{"compound": "orthorhombic Pr3Te2As4Se6S3", "space_group": "Cmmm", "method": "ML-r²SCAN", "F_vib(298 K) [meV per atom]": -40}
{"compound": "Rb2NaTi(CW)6", "space_group": "P21/c", "method": "ML-r²SCAN", "F_vib(298 K) [meV per atom]": 23}
{"compound": "orthorhombic Ba9Al6HgAs16", "space_group": "Pnnm", "method": "ML-r2SCAN+rVV10", "F_vib(298 K) [meV per atom]": -36}
{"compound": "antiperovskite Na3OI", "method": "ML-r2SCAN+rVV10", "F_vib(298 K) [meV per atom]": -19}
{"compound": "monoclinic C16H10N4O5", "space_group": "C2/c", "method": "ML-r2SCAN+rVV10", "F_vib(298 K) [meV per atom]": 176}
{"compound": "Mg12Ta3NbO20", "space_group": "C2/m", "method": "ML-r²SCAN", "F_vib(298 K) [meV per atom]": 49}
{"compound": "monoclinic Ca5BeO6", "space_group": "C2/m", "method": "ML-r²SCAN", "F_vib(298 K) [meV per atom]": 38}
{"compound": "hexagonal Cd2ZnCaO4", "space_group": "P-62m", "method": "ML-r2SCAN+rVV10", "F_vib(298 K) [meV per atom]": 13}
{"compound": "orthorhombic YHfTaB9", "space_group": "Cmcm", "method": "ML-r²SCAN", "F_vib(298 K) [meV per atom]": 80}
{"compound": "rhombohedral LiNbSe3", "space_group": "R3c", "method": "ML-r²SCAN", "F_vib(298 K) [meV per atom]": -24}
{"compound": "Sr2NCl", "space_group": "R-3m", "method": "ML-r2SCAN+rVV10", "F_vib(298 K) [meV per atom]": -17}
{"compound": "orthorhombic CrGe2", "space_group": "P2_12_12", "method": "ML-r²SCAN", "F_vib(298 K) [meV per atom]": -16}
{"compound": "tetragonal GaAlWO6", "space_group": "P4_2nm", "method": "ML-r²SCAN", "F_vib(298 K) [meV per atom]": 59}
{"compound": "orthorhombic RbLi6(BO3)2F", "space_group": "Pnma", "method": "ML-r²SCAN", "F_vib(298 K) [meV per atom]": 65}
{"compound": "Ca4Mg11Al5Ru4", "space_group": "Im-3m", "method": "ML-r²SCAN", "F_vib(298 K) [meV per atom]": -10}
{"compound": "tetragonal Al2SbAs", "space_group": "P-4m2", "method": "ML-r2SCAN+rVV10", "F_vib(298 K) [meV per atom]": -6}
{"compound": "ZnV5Se8", "space_group": "F-43m", "method": "ML-r²SCAN", "F_vib(298 K) [meV per atom]": -18}
{"compound": "orthorhombic Rb9BaSiAg5Te6O4", "space_group": "I222", "method": "ML-r²SCAN", "F_vib(298 K) [meV per atom]": -55}
{"compound": "NbAl2C3", "space_group": "P3", "method": "ML-r²SCAN", "F_vib(298 K) [meV per atom]": 69}
{"compound": "orthorhombic CaZnF4", "space_group": "Pnc2", "method": "ML-r²SCAN", "F_vib(298 K) [meV per atom]": 10}
{"compound": "Li5NpO6", "space_group": "C2/m", "method": "ML-r²SCAN", "F_vib(298 K) [meV per atom]": 43}
{"compound": "AlZn", "space_group": "Pm-3m", "method": "ML-r²SCAN", "F_vib(298 K) [meV per atom]": -23}
{"compound": "orthorhombic dicalcium cuprate (Ca2CuO3)", "space_group": "Cmc2_1", "method": "ML-r²SCAN", "F_vib(298 K) [meV per atom]": 28}
{"compound": "Ag2TlBSe4", "space_group": "I-4", "method": "ML-r²SCAN", "F_vib(298 K) [meV per atom]": -43}